{"formula": "Pd2Cr2Ta4KO15", "sg": "P2/m", "xc": "ML-r2SCANh", "εs": 28.6}
{"formula": "Tl2Ge3Bi4O15", "sg": "P-1", "xc": "ML-PBEsol+U", "εs": 30.1}
{"formula": "WPaBa2O6", "sg": "Fm-3m", "xc": "ML-r2SCAN+U and HSE06", "εs": 21.9}
{"formula": "CrBaNaF6", "sg": "P312", "xc": "ML-r2SCAN+U and HSE06", "εs": 6.6}